Rough figures, taken from calculations and perturbed at random

diamond, Ge in place of one C atom paired with Si on the C site; approximate HSE06; binding energy of the complex formed via Ge_C(0) + Si_C(0) + h⁺ → Ge_C–Si_C(+1) -2.18 eV